Estimates, from a fitted model

For each compound: ML-estimated band gap [eV]; ML-estimated heat of formation [eV per atom]; ML-estimated linear thermal expansion coefficient [10⁻⁶/K]
Cu1.6Zn0.4O = 1.99 -0.75 6.6
VZn2BO6 = 3.02 -2.2 8.3
ZnBe7S8 = 4.24 -1.2 7.7
Si0.85Ge0.15S2 = 3.56 -0.78 10.3
BaLi2TiO4 = 5.02 -2.9 13.9
CeNbSe0.04O3.96 = 3.16 -3.4 8.9
LiAl0.4In0.6Te2 = 2.04 -0.75 10.0
Li0.92Ag0.08F = 7.17 -3.0 30.5